Surrogate-model predictions

At the ML-HSE06 level, a nearest-neighbor pair of Ti in place of one Mo atom and a Ni atom occupying a Mo site in bulk 2H-MoS2 (remark: shallow levels aren't counted) shows a (-2/-3) level measured from the valence band maximum of 1.37 eV.
According to estimated HSE06, interstitial O beside a B atom occupying a Hf site in HfO2 (space group Pca21) (remark: shallow levels aren't counted) has an energy of the -1/-3 transition above the valence band top of 2.53 eV.
According to surrogate HSE06, interstitial Mn next to interstitial O in 4H-SiC (remark: shallow levels aren't counted) has a transition level above valence band (0/-1) of 2.41 eV.
At the ML-predicted HSE06 level, the Ag_Si-Co_i complex in silicon (remark: shallow levels aren't counted) shows a transition level above valence band (0/-1) of 0.8 eV.
According to surrogate HSE06, the O_i defect with substitutional Li on the Ga site as its nearest neighbour in β-Ga2O3 (remark: shallow levels aren't counted) has a ε(-2/-4) − E_V of 4.1 eV.
According to ML-predicted HSE06, a complex of Fe substituting for Al and a Si_Al substitution in α-Al2O3 (remark: shallow levels aren't counted) has an energy of the -2/-3 transition above the valence band top of 7.77 eV.
According to estimated HSE06, the Cd_Sn-Na_Sn pair in rutile SnO2 (space group P42/mnm) (remark: shallow levels aren't counted) has an energy of the -2/-3 transition above the valence band top of 1.91 eV.
According to estimated HSE06, the nearest-neighbour pair of substitutional Br on the O site and the P-on-Si substitution in alpha-quartz SiO2 (space group P3221) (remark: shallow levels aren't counted) has a position of the +2/0 level above the VBM of 3.66 eV.
At the estimated HSE06 level, a cobalt interstitial beside manganese on the boron site in c-BAs (remark: shallow levels aren't counted) shows a ε(+1/0) referenced to the valence band edge of 1.49 eV.
At the surrogate HSE06 level, As on In's site next to interstitial Na in zinc-blende InP (remark: shallow levels aren't counted) shows a ε(+2/+1) − E_V of 0.33 eV.
At the estimated HSE06 level, a complex of a Ca atom occupying an In site and S replacing an O atom in bixbyite In2O3 (remark: shallow levels aren't counted) shows a E(+3/+1) − E_VBM of 1.34 eV.
According to surrogate HSE06, P occupying one O site as a nearest neighbour of the V_O defect in HfZrO4 (space group Pc) (an ordered alloy) (remark: shallow levels aren't counted) has a transition level above valence band (+3/+1) of 2.38 eV.
According to ML-HSE06, Mo substituting for Al beside Fe in place of one Al atom in wurtzite AlN (remark: shallow levels aren't counted) has a +1/0 level, VBM-referenced of 2.77 eV.
At the surrogate HSE06 level, substitutional Ba on the Si sublattice paired with Li in place of one Zr atom in ZrSiO4 (space group I41/amd) (remark: shallow levels aren't counted) shows a +1/0 level, VBM-referenced of 0.84 eV.
At the ML-predicted HSE06 level, a complex of a Ge_Y substitution and indium on the yttrium site in cubic Y2O3 (remark: shallow levels aren't counted) shows a location of ε(+2/+1) above the valence band edge of 0.4 eV.
At the ML-estimated HSE06 level, O substituting for N and one Se atom in place of a host O atom on neighbouring sites in orthorhombic Si2N2O (remark: shallow levels aren't counted) shows a E(-1/-3) − E_VBM of 6.13 eV.
According to ML-predicted HSE06, a complex of a carbon atom occupying a zirconium site and a La_Zr substitution in monoclinic ZrO2 (remark: shallow levels aren't counted) has a 0/-1 level relative to the VBM of 1.2 eV.
At the estimated HSE06 level, the Mo-on-Cd substitution and the As_Te substitutional defect on neighbouring sites in zinc-blende CdTe (remark: shallow levels aren't counted) shows a thermodynamic 0/-1 level above the valence band of 1.11 eV.
According to ML-HSE06, the first-neighbour pair formed by interstitial Li and one F atom in an interstitial position in SiGe, ordered as zinc blende (the real alloy is random) (remark: shallow levels aren't counted) has a location of ε(+2/0) above the valence band edge of 0.06 eV.
According to ML-HSE06, the F_O-Sr_In complex in crystalline InGaZnO4, with Ga and Zn ordered in rows (remark: shallow levels aren't counted) has a transition level above valence band (+1/0) of 0.17 eV.
According to ML-predicted HSE06, sodium substituting for calcium beside a Li_Ca substitution in fluorite CaF2 (remark: shallow levels aren't counted) has a 0/-1 ionization level above the VBM of 1.61 eV.
According to ML-estimated HSE06, the Ca_Ga-Te_N complex in wurtzite GaN (space group P63mc) (remark: shallow levels aren't counted) has a thermodynamic +3/+2 level above the valence band of 0.35 eV.
According to surrogate HSE06, a nearest-neighbor pair of an extra, interstitial Ni atom and Al at a Ge site in argutite (GeO2) (remark: shallow levels aren't counted) has a thermodynamic 0/-1 level above the valence band of 3.5 eV.
According to surrogate HSE06, a Te_O substitution beside F at an O site in hexagonal La2O3 (space group P-3m1) (remark: shallow levels aren't counted) has a ε(+3/+1) − E_V of 1.72 eV.